Rough figures, taken from calculations and perturbed at random.

Within approximate r2SCAN+rVV10 with HSE06 band edges, the Schottky barrier height for electrons for chromium(110) on top of zirconia(001) (tetragonal zirconia structure) comes to 1.44 eV.
The approximate r2SCAN (Ansatz, on VASP's structure) electron SBH shift for Ga_Si on the film side of the a-Ti₀.₅₀Si₀.₅₀/Si contact (sample 15, site 6, coordinated by 7 Ti) is about -0.05 eV.
For the magnesium hydroxide/molybdenum ditelluride vdW heterojunction, the approximate r2SCAN+rVV10 with HSE06 band edges conduction band offset of Mg(OH)₂ with respect to MoTe₂ is about 2.8 eV.
The binding energy of the complex for neutral defects (energy cost of separating the pair) obtained with approximate HSE06 for a Ga substitutional paired with a P substitutional (GaGe–PGe) in diamond-cubic germanium (No. 227) is about 1.24 eV.
Density functional theory with approximate HSE06 puts the energy change on moving the impurity from the main interface site to the Ga site in the bulk of Al₀.₂₅Ga₀.₇₅N for substitutional Mg on the Al or Ga site at the Al₀.₂₅Ga₀.₇₅N/GaN(0001) heterointerface (2.85×10¹⁴ per cm²) at 0.09 eV.
For the heterojunction formed by GaP on (001)-oriented Si, approximate r2SCAN gives the valence band offset of GaP with respect to Si as about -0.57 eV.
For reference, the approximate r2SCAN ΔE vs. main interface site (Si site, atomic layer 1 of Si) for beryllium occupying the silicon site at the interface of GaP grown on (001)-oriented silicon (1.69×10¹⁴ per cm²) is about -0.06 eV.
Within the approximate r2SCAN+rVV10 with HSE06 band edges approximation, the valence band offset of YNiSb with respect to BaTiO₃ for an YNiSb(100)/orthorhombic barium titanate (100) stack takes the value about 3.5 eV.
As for a substitutional C impurity at the O site paired with a substitutional Si impurity at the Ga site (CO–SiGa) in monoclinic gallium(III) oxide, the metastable (+4/+3) charge transition level above the VBM with approximate HSE06 comes out at about 2.46 eV.
Property: shift of the VBO and CBO (Al₀.₂₅Ga₀.₇₅As − GaAs); system: P replacing As at the interface between Al₀.₂₅Ga₀.₇₅As and the GaAs(001) substrate (0.78×10¹⁴ per cm²); approximate r2SCAN value: -0.02 eV.
In the case of Sc on Ga's site next to a vacancy of N in wurtzite GaN (P63mc), the binding energy of the complex for neutral defects (energy cost of separating the pair) from approximate HSE06 is about 0.51 eV.
Based on approximate r2SCAN+rVV10, the unrelaxed work of adhesion for monolayer MoSi2N4 on Mo(111) is estimated at about 0.84 J m⁻².
For a Zn-on-Ga antisite paired with a vacant Ga site (ZnGa–VGa) in IGZO (No. 10, an ordered alloy) (remark: Zn_Ga–v_Ga(-4) may not be converged; v_Ga can rearrange into a lower defect), approximate HSE06 gives the binding energy of the complex for Zn_Ga′ + Va_Ga′′′ -> (Zn_Ga–Va_Ga)′′′′ (energy cost of separating the pair) as about -1.6 eV.
Approximate r2SCAN energy of segregation to the interface from within GaAs for Bi replacing As at the interface between Al₀.₂₅Ga₀.₇₅As and the GaAs(001) substrate (0.78×10¹⁴ per cm²): about 0.02 eV.
What does approximate r2SCAN give for the activation energy for diffusion of vacancy-mediated Mo diffusion on the Ag sublattice in fcc elemental silver (No. 225)? 1.1 eV.
With exchange and correlation described by approximate r2SCAN, the Gibbs free energy of grain boundary segregation for platinum containing dissolved nitrogen at 800 kelvin is about -0.31 eV.
